Output of a DFT surrogate for real and hypothetical materials (not calculations):

[ML-HSE06 with spin–orbit coupling] interface of In0.3125Ga0.6875As with In0.375Al0.625P0.9375Sb0.0625 grown on GaAs(001) (remark: this method failed a lab check): electron barrier from the first layer into the second = 0.4 eV
[ML-HSE06 with spin–orbit coupling] interface of InAs with CdS0.5625Se0.4375 grown on Hg0.4375Mg0.5625Se(110) (remark: this method failed a lab check): electron barrier from the first layer into the second = 0.2 eV
[ML-HSE06 with spin–orbit coupling] interface of In0.625Ga0.375As0.9375P0.0625 with In0.1875Al0.0625Ga0.75Sb grown on InP(110) (remark: this method failed a lab check): electron barrier from the first layer into the second = 0.6 eV
[ML-HSE06 with spin–orbit coupling] interface of InP with Zn0.875Cd0.125Se grown on ZnSe(001) (remark: this method failed a lab check): electron barrier from the first layer into the second = 0.2 eV
[ML-HSE06 with spin–orbit coupling] interface of GaAs0.625P0.375 with In0.75Al0.25P grown on GaAs(001) (remark: this method failed a lab check): electron barrier from the first layer into the second = 0.0 eV
[ML-HSE06 with spin–orbit coupling] interface of Al0.5625Ga0.4375As0.625P0.375 with Sn grown on GaAs(001) (remark: this method failed a lab check): electron barrier from the first layer into the second = -0.1 eV
[ML-HSE06 with spin–orbit coupling] interface of In0.6875Al0.3125As with Al0.375Ga0.625As0.6875Sb0.3125 grown on In0.375Al0.625As(001) (remark: this method failed a lab check): electron barrier from the first layer into the second = 0.5 eV
[ML-HSE06 with spin–orbit coupling] interface of In0.0625Ga0.9375As0.875P0.125 with In0.6875Ga0.3125As grown on GaAs(110) (remark: this method failed a lab check): electron barrier from the first layer into the second = -0.4 eV
[ML-HSE06 with spin–orbit coupling] interface of Si0.84375Ge0.0625Sn0.09375 with In0.0625Al0.9375As0.3125P0.6875 grown on Si0.25Ge0.75(001) (remark: this method failed a lab check): electron barrier from the first layer into the second = 0.1 eV
[ML-HSE06 with spin–orbit coupling] MgS/Zn0.4375Mg0.5625S0.5625Te0.4375 on GaAs(001) (remark: this method failed a lab check): electron barrier from the first layer into the second = -0.1 eV
[ML-HSE06 with spin–orbit coupling] interface of GaAs0.5625Sb0.4375 with Al0.5Ga0.5As0.25Sb0.75 grown on In0.82Al0.18As(001) (remark: this method failed a lab check): electron barrier from the first layer into the second = 0.7 eV
[ML-HSE06 with spin–orbit coupling] interface of GaAs0.5Sb0.5 with In0.25Al0.5625Ga0.1875As0.3125P0.6875 grown on AlAs(001) (remark: this method failed a lab check): electron barrier from the first layer into the second = -0.1 eV
[ML-HSE06 with spin–orbit coupling] interface of GaP with Al0.875Ga0.125As0.875P0.125 grown on GaAs(001) (remark: this method failed a lab check): electron barrier from the first layer into the second = 0.1 eV
[ML-HSE06 with spin–orbit coupling] interface of InAs0.3125P0.6875 with InP grown on InAs0.125P0.875(001) (remark: this method failed a lab check): electron barrier from the first layer into the second = 0.1 eV
[ML-HSE06 with spin–orbit coupling] interface of Mg0.125Cd0.125Zn0.75O with In0.1875Al0.5Ga0.3125N grown on InN(10−10) (remark: this method failed a lab check): electron barrier from the first layer into the second = 0.3 eV
[ML-HSE06 with spin–orbit coupling] interface of GaP0.6875Sb0.3125 with AlAs0.625Sb0.375 grown on AlAs0.75Sb0.25(001) (remark: this method failed a lab check): electron barrier from the first layer into the second = 0.1 eV
[ML-HSE06 with spin–orbit coupling] interface of InP0.125Sb0.875 with In0.4375Al0.5625As0.125Sb0.875 grown on InAs(001) (remark: this method failed a lab check): electron barrier from the first layer into the second = 0.6 eV
[ML-HSE06 with spin–orbit coupling] interface of In0.6875Ga0.3125P with In0.25Al0.125Ga0.625As0.875Sb0.125 grown on GaAs(001) (remark: this method failed a lab check): electron barrier from the first layer into the second = -0.1 eV
[ML-HSE06 with spin–orbit coupling] interface of Zn0.1875Mg0.8125Te with Zn0.1875Mg0.8125Se0.25Te0.75 grown on In0.5Ga0.5Sb(110) (remark: this method failed a lab check): electron barrier from the first layer into the second = -0.3 eV
[ML-HSE06 with spin–orbit coupling] interface of In0.625Al0.0625Ga0.3125P with Hg0.4375Cd0.125Mg0.4375Se grown on InAs(110) (remark: this method failed a lab check): electron barrier from the first layer into the second = -0.1 eV
[ML-HSE06 with spin–orbit coupling] AlAs0.8125P0.1875/In0.5Al0.3125Ga0.1875P on GaAs(110) (remark: this method failed a lab check): electron barrier from the first layer into the second = 0.2 eV
[ML-HSE06 with spin–orbit coupling] interface of Si0.6875Ge0.3125 with Si0.5Ge0.5 grown on Si0.59Ge0.41(001) (remark: this method failed a lab check): electron barrier from the first layer into the second = 0.2 eV
[ML-HSE06 with spin–orbit coupling] interface of Zn0.375Cd0.625Se with GaAs0.5Sb0.5 grown on InP(001) (remark: this method failed a lab check): electron barrier from the first layer into the second = 0.3 eV
[ML-HSE06 with spin–orbit coupling] interface of CdSe0.3125Te0.6875 with CdSe0.6875Te0.3125 grown on CdSe0.6875Te0.3125(110) (remark: this method failed a lab check): electron barrier from the first layer into the second = -0.3 eV
[ML-HSE06 with spin–orbit coupling] interface of ZnS0.375Te0.625 with In0.875Al0.125P grown on In0.9375Al0.0625As(001) (remark: this method failed a lab check): electron barrier from the first layer into the second = -0.4 eV
[ML-HSE06 with spin–orbit coupling] interface of GaAs with ZnS0.125Se0.875 grown on GaAs(001) (remark: this method failed a lab check): electron barrier from the first layer into the second = 0.1 eV
[ML-HSE06 with spin–orbit coupling] AlAs0.8125P0.1875/AlP on AlAs0.0625P0.9375(001) (remark: this method failed a lab check): electron barrier from the first layer into the second = -0.1 eV
[ML-HSE06 with spin–orbit coupling] Al0.3125Ga0.6875As/In0.625Ga0.375P on GaAs(110) (remark: this method failed a lab check): electron barrier from the first layer into the second = -0.2 eV
[ML-HSE06 with spin–orbit coupling] interface of Cd0.25Mg0.75S with Si0.5Ge0.5 grown on Si0.5Ge0.5(001) (remark: this method failed a lab check): electron barrier from the first layer into the second = -0.1 eV
[ML-HSE06 with spin–orbit coupling] interface of In0.4375Ga0.5625P0.875Sb0.125 with ZnSe0.75Te0.25 grown on AlP(001) (remark: this method failed a lab check): electron barrier from the first layer into the second = 0.1 eV
[ML-HSE06 with spin–orbit coupling] interface of Mg0.25Zn0.75O with Mg0.25Cd0.125Zn0.625O grown on InN(0001) (remark: this method failed a lab check): electron barrier from the first layer into the second = -0.2 eV
[ML-HSE06 with spin–orbit coupling] AlP/Al0.375Ga0.625As on In0.125Al0.875As(001) (remark: this method failed a lab check): electron barrier from the first layer into the second = 0.6 eV